tetragonal VNi$_{3}$(101)/cubic Co$_{2}$MnSi(110) by ML-r2SCAN+rVV10 (remark: this method failed a lab check) => work of separation (WoS) 4.92 J/m^2
Pm-3m VRh3(100) on Fm-3m BaF2(110) by ML-r2SCAN+rVV10 (remark: this method failed a lab check) => work of separation (WoS) 0.86 J/m^2
rhombohedral Ba$_{3}$Nb$_{2}$O$_{8}$(01$\bar{1}$2)/tetragonal barium triselenide (100) by ML-r2SCAN+rVV10 (remark: this method failed a lab check) => work of separation (WoS) 0.66 J/m^2
C2/m NbAs2(20-1) on P63/mmc Sr(10-10) by ML-r2SCAN+rVV10 (remark: this method failed a lab check) => work of separation (WoS) 2.16 J/m^2
orthorhombic BiTi$_{8}$O$_{7}$(010)/hexagonal aluminum antimonide (11$\bar{2}$0) by ML-r2SCAN+rVV10 (remark: this method failed a lab check) => work of separation (WoS) 0.92 J/m^2
cubic indium arsenide (100)/cubic germanium monosulfide (100) by ML-r2SCAN+rVV10 (remark: this method failed a lab check) => work of separation (WoS) 0.60 J/m^2
hexagonal NdGa$_{2}$(10$\bar{1}$1)/hcp erbium(0001), lattice match 3 by ML-r2SCAN+rVV10 (remark: this method failed a lab check) => work of separation (WoS) 2.42 J/m^2
tetragonal PZT 50/50 (110) [perovskite (100)]/tetragonal germanium dioxide (101) by ML-r2SCAN+rVV10 (remark: this method failed a lab check) => work of separation (WoS) 1.77 J/m^2
monoclinic scandium niobate (010)/cubic carbon(111), lattice match 2 by ML-r2SCAN+rVV10 (remark: this method failed a lab check) => work of separation (WoS) 2.93 J/m^2
Pbcn Mo2C(101) on Pnma Ru2Si(010) by ML-r2SCAN+rVV10 (remark: this method failed a lab check) => work of separation (WoS) 4.57 J/m^2
orthorhombic bismuth indate (010)/tetragonal copper indium sulfide (101) by ML-r2SCAN+rVV10 (remark: this method failed a lab check) => work of separation (WoS) 1.07 J/m^2
cubic zirconium nitride (100)/rhombohedral iron borate (10$\bar{1}$4) by ML-r2SCAN+rVV10 (remark: this method failed a lab check) => work of separation (WoS) 2.03 J/m^2
Pm-3m CoAl(110) on P63/mmc Re(0001), fit 2 by ML-r2SCAN+rVV10 (remark: this method failed a lab check) => work of separation (WoS) 4.90 J/m^2
hexagonal LaCu$_{2}$(0001)/cubic boron nitride (110) by ML-r2SCAN+rVV10 (remark: this method failed a lab check) => work of separation (WoS) 1.47 J/m^2
tetragonal InGaSb$_{2}$(100) [zincblende (110)]/orthorhombic lead(II) oxide (100) by ML-r2SCAN+rVV10 (remark: this method failed a lab check) => work of separation (WoS) 0.26 J/m^2
rhombohedral NaScO$_{2}$(0001)/zinc-blende scandium phosphide (100) by ML-r2SCAN+rVV10 (remark: this method failed a lab check) => work of separation (WoS) 0.75 J/m^2
cubic calcium(111)/rhombohedral antimony telluride (0001) by ML-r2SCAN+rVV10 (remark: this method failed a lab check) => work of separation (WoS) 1.66 J/m^2
pyrite-type platinum diarsenide (100)/tetragonal trinickel phosphide (100) by ML-r2SCAN+rVV10 (remark: this method failed a lab check) => work of separation (WoS) 2.49 J/m^2
rock-salt magnesium oxide (100)/CaAs$_{2}$O$_{6}$(10$\bar{1}$0) [P$\bar{3}$1m] by ML-r2SCAN+rVV10 (remark: this method failed a lab check) => work of separation (WoS) 0.92 J/m^2
cubic iron rhodium (100)/trigonal silica(10$\bar{1}$0) by ML-r2SCAN+rVV10 (remark: this method failed a lab check) => work of separation (WoS) 2.68 J/m^2
tetragonal titanium trialuminide (101)/rock-salt lithium fluoride (100) by ML-r2SCAN+rVV10 (remark: this method failed a lab check) => work of separation (WoS) 0.34 J/m^2
half-Heusler DyNiSb(100)/orthorhombic cobalt sulfarsenide (010) by ML-r2SCAN+rVV10 (remark: this method failed a lab check) => work of separation (WoS) 1.80 J/m^2
tetragonal potassium tetrafluoroaluminate (001)/cubic germanium telluride (100) by ML-r2SCAN+rVV10 (remark: this method failed a lab check) => work of separation (WoS) 0.18 J/m^2
monoclinic tantalum triselenide (001)/rhombohedral ScAlCO(01$\bar{1}$2) by ML-r2SCAN+rVV10 (remark: this method failed a lab check) => work of separation (WoS) 0.82 J/m^2
hexagonal boron nitride (0001)/cubic HfPdSn(110) by ML-r2SCAN+rVV10 (remark: this method failed a lab check) => work of separation (WoS) 0.41 J/m^2
cubic nickel monoaluminide (110)/1:2 ordered perovskite barium magnesium niobate (01$\bar{1}$1) by ML-r2SCAN+rVV10 (remark: this method failed a lab check) => work of separation (WoS) 1.36 J/m^2
P42/mnm GeO2(100) on P-4m2 CdZnTe2(001) [zincblende (100)] by ML-r2SCAN+rVV10 (remark: this method failed a lab check) => work of separation (WoS) 0.34 J/m^2
P-3m1 TiSe2(0001) on Fd-3m ZnGa2O4(110) by ML-r2SCAN+rVV10 (remark: this method failed a lab check) => work of separation (WoS) 0.34 J/m^2
silicon carbide (110) [F$\bar{4}$3m]/tetragonal terbium oxytelluride (102) by ML-r2SCAN+rVV10 (remark: this method failed a lab check) => work of separation (WoS) 1.48 J/m^2
cubic lithium telluride (110)/hexagonal molybdenum disulfide (0001) by ML-r2SCAN+rVV10 (remark: this method failed a lab check) => work of separation (WoS) 0.22 J/m^2
cubic zirconia(110)/tetragonal lutetium phosphate (110) by ML-r2SCAN+rVV10 (remark: this method failed a lab check) => work of separation (WoS) 1.42 J/m^2
monoclinic tantalum diarsenide (20$\bar{1}$)/tetragonal hafnium dihydride (101) by ML-r2SCAN+rVV10 (remark: this method failed a lab check) => work of separation (WoS) 2.20 J/m^2